Properties predicted by machine learning for real and hypothetical materials.

[ML-DFT-PBEsol] Ac2Cr6Re8H27 in Pbam, no. 55: predicted band gap = 0.00 eV